Estimates, from a fitted model

# ML-estimated bulk modulus [GPa]; ML-estimated melting temperature [K]; ML-estimated enthalpy of formation [eV/atom]
Ni₀.₇₉Fe₀.₂₁O = 180 1961 -1.32
Cs1.8Rb0.2S = 16 906 -1.28
Ge₀.₈Pb₀.₂ (space group P6₃/mmc, No. 194) = 61 743 0.07
Y3AuO6 = 150 2133 -3.05
Fe₂CeP₂ = 100 1681 -1.00
Na0.1Sb1.9S3 = 28 799 -0.31
PtAs₁.₉Sn₀.₁ = 190 1501 -0.56
Ir₂La₅Sb₉O₃₄ = 130 1641 -2.16
BaH2SO5 = 41 879 -1.99
HgBr₀.₈₅Cl₀.₁₅ = 17 509 -0.55
CsCaCoI6 = 11 745 -1.13
Mn₂SbO₄ = 120 1561 -1.89
BaGaH5 = 23 720 -0.32
SnIrO₃ = 210 1732 -1.30
Cl₃Mn = 15 608 -1.28
Cu₃NdK₄Sb₁₂As = 36 894 -0.37